Predictions of a model fitted to DFT for possibly hypothetical materials.

| compound | symmetry | case | method | remark | result |
|---|---|---|---|---|---|
| Al2UO6 | P-31m | - | ML-r²SCAN+U and HSE06 | - | εs 15.6 |
| KZn2AuS4 | P-4m2 | (102) surface | ML-r2SCAN meta-GGA | - | work function 5.03 eV |
| CuK3Te2 | R-3c, no. 167 | - | ML-r2SCAN meta-GGA | - | electronic part of the relative permittivity at the r²SCAN level 3.58 |
| BaCrHfO6 | P21/m | - | ML-r2SCAN meta-GGA | - | modulus of elasticity in shear 27.4 GPa |
| amorphous Ti0.59Si0.25Zr0.16O2 | - | - | ML-r²SCAN+rVV10 | a learned potential made the glass | modulus of elasticity in tension 103 GPa |
| PtSiSb | Pbca, no. 61 | - | ML-evGW0 | - | estimated bandgap 0.44 eV |
| Sb | R-3m, no. 166 | isolated In impurity | ML-r²SCAN+rVV10 | - | enthalpy of solution from the pure element 0.12 eV |
| Sn4CuY5 | P4/mmm, no. 123 | - | ML-r2SCAN meta-GGA | - | plasma frequency ωp 3.39 eV |